Surrogate-model predictions

GaN (P63mc), Sn migration by the interstitial mechanism, wurtzite, charge 0 by surrogate HSE => migration barrier 1.47 eV
3C-SiC, diffusion of Si-site Zn via Si vacancies, charge state -4 by ML-predicted r²SCAN => migration barrier 3.77 eV
bixbyite Sc2O3, diffusion of Sc-site Mo via Sc vacancies, charge state 0 by ML-predicted HSE => migration barrier 3.22 eV
cuprite Cu2O, Zn_i diffusion, charge state +2 by ML-predicted r²SCAN => migration barrier 0.32 eV
GeO2 (P42/mnm), As migration by the interstitial mechanism, rutile, charge +3 by ML-predicted r²SCAN => migration barrier 1.87 eV
Al (Fm-3m), O migration by the interstitial mechanism, fcc by ML-estimated r²SCAN => migration barrier 0.85 eV
diamond-cubic Ge, Ta_i diffusion, charge state +2 by ML-estimated HSE => migration barrier 1.68 eV
MgO (Fm-3m), P migration by the interstitial mechanism, rock-salt, charge +1 by estimated r²SCAN => migration barrier 1.46 eV